Estimates, from a fitted model

For each compound: ML-estimated band gap E_g [electronvolts]; ML-estimated linear thermal expansion coefficient [ppm/°C]; ML-estimated Debye temperature [K]
Cs2NaVCl2.7Br3.3 2.33 29.3 155
MgAgSbSe3 1.30 16.6 196
TlAg2SnSe3Te 0.94 14.4 133
Tl0.4Na0.6Nb2PS10 1.70 18.4 225
Cd0.07In0.93Te0.06As0.94 0.55 5.5 232
Fe3Bi6BWO18 2.42 7.9 284
Dy0.75Y0.25ClO 5.55 15.2 323
Ba3MgInAg25S18 1.43 19.2 180
BaTa2P2O11 4.03 6.4 399
NaBi3(FO2)2 3.29 18.2 242
Pb0.47Sn0.53Se 0.23 20.0 185
Ca0.8Ba0.2MnO3 1.62 11.6 573
Sn3N3.6As0.4 1.57 7.5 426
WSeBr4 1.76 28.6 117
I-43d Pr2CdS4 2.37 10.0 252
SrNb0.7W0.3O3 1.59 9.3 434